Learned estimates of DFT results for materials that may not exist

With ML-r2SCAN, we obtain for amorphous Si66Ga11Zr10Hf13 (remark: a learned potential made the glass) a formation energy of -0.11 eV/atom.

Calculations on C26H32N2O2 (P1) with ML-r2SCAN+rVV10 yield a mean electron effective mass of 6.4 electron masses.

With ML-r2SCAN, we obtain for non-crystalline Al0.18Si0.82 (remark: a learned potential made the glass) a density of 3.55 g/cm³.

With ML-RPBE, we obtain for the (001) CuRu2Mg2 surface (Immm) an adsorption energy of OH by RPBE of -1.28 eV.

Calculations on Ni4AlRh3La2 (P-4m2) with ML-r2SCAN yield a plasma frequency of 2.81 eV.

With ML-r2SCAN+rVV10, we obtain for non-crystalline Si0.27As0.21Te0.52 (remark: a learned potential made the glass) a formation energy of 0.05 eV/atom.

With ML-r2SCAN, we obtain for Sn2Ni6Mg3Y3Ge4 (Pnma) a formation energy of -0.57 eV per atom.

Calculations on CsRbTe3 (Cmc2_1) with ML-r2SCAN yield a shear modulus of 6.5 GPa.

With ML-r2SCAN, we obtain for Ir5Cr3 (Amm2) a plasma frequency of 3.79 eV.

Calculations on B on Zn's site in ZnSi7N10 (Pc) with ML-r2SCAN with HSE06 band edges (remark: further charges may be stable) yield a transition level above valence band (+1/0) of 4.02 eV.

With ML-r2SCAN+rVV10, we obtain for monolayer BiOI on Sb(01-12) a unrelaxed work of separation of 0.27 J/m².

Calculations on RhTiSc (P4/nmm) with ML-r2SCAN yield a bulk modulus of 122 GPa.